Estimates from a network trained on simulations (not first-principles results)

Crystal  Space group  Theory  Birefringence
NaI  P4/nmm  ML-r2SCAN, of the electrons alone, at long wavelengths  0.012
CuHgPu2O8  Pm  ML-hybrid DFT (HSE06)  0.419
Y3Bi5O12  I-43m  ML-hybrid DFT (HSE06)  0.000
CsKNi(CB)4  C2/c  ML-DFT (r2SCAN)  1.175
Fr3IO5  P4/nmm  ML-r2SCANh, of the electrons alone, at long wavelengths  0.031
Mg4PrO(BO3)3  Cm  ML-hybrid DFT (HSE06)  0.043
Li2FeF4  Pmmm  ML-r2SCAN+U+rVV10 and HSE06  0.019
MgCdGa4S8  P-4  ML-DFT (r2SCAN)  0.019
CaLu2ZrS6  C2/c  ML-hybrid DFT (HSE06)  0.136
C10H8NiN6O4S2  P-1  ML-hybrid DFT (HSE06)  0.433
Al(TeO4)F  C2/c  ML-hybrid DFT (HSE06)  0.077
Ra2Ta3Fe3As2O19  P-1  ML-r2SCAN+U and HSE06  0.098